Output of a DFT surrogate (not simulated directly):

According to ML-r²SCAN+rVV10 with HSE06 band edges, the PtGeSe(010) [Pca21]/BaSnO3(100) [Pm-3m] interface, fit 2 has a valence band offset (PtGeSe relative to BaSnO3) of 0.71 eV. According to ML-r2SCAN meta-GGA, Ba2ScZn4Ir3 [R-3m] has a shear elastic modulus of 23.4 GPa. According to ML-HSE06 hybrid DFT, Li3Cd4Pb2O9 [I-4] has an E_form of -1.17 eV/atom. According to ML-r²SCAN with HSE06 band edges, YIr on α-Ga2O3(11-20) (remark: this method failed a lab check) has an electron injection barrier of 0.50 eV. According to ML-r2SCAN meta-GGA, Al7 Ga24 N32 Sb1 [P1] has an effective hole mass of 2.64 m_e. According to ML-r2SCAN meta-GGA, amorphous Ge14Sb5S63Se18 (remark: a learned potential made the glass) has a dielectric constant κ (static) of 6.84. At the ML-r2SCAN meta-GGA level, a-SiO2 with a crystalline IrRu metal gate (remark: a learned potential made the glass) shows an unrelaxed work of separation of 0.61 J/m². At the ML-HSE06 hybrid DFT level, the (010) face of Li2PbMgO4 (lithium lead magnesium oxide) [Cm] (from the bulk band edges) shows an ionization potential (IP) of 6.94 eV.